Estimates for ideal, clean interfaces

ML-predicted r2SCAN+rVV10 gives Pt$_2$B(0001) (P6$_3$/mmc) grown on Ni$_2$Ge(001) (Pnma) a work of separation of 3.65 J/m².